formula; symmetry; system; method; migration barrier Em [eV]
hexagonal Be4N4Si; P63mc; N vacancy diffusion, ion charge: -3, path: the easiest; ML-r2SCAN on a learned potential's paths; 2.91
triclinic AcN8P3Zn3; P1; P_i migration, ion charge: 2, path: the easiest; ML-r2SCAN on a learned potential's paths; 1.05